In the case of Cs2TbAgBr6, the room-temperature ML-estimated thermal conductivity κ is 0.44 W/mK.
In the case of Ca2.97Zn0.03N2, the room-temperature ML-estimated thermal conductivity κ is 2.9 W/mK.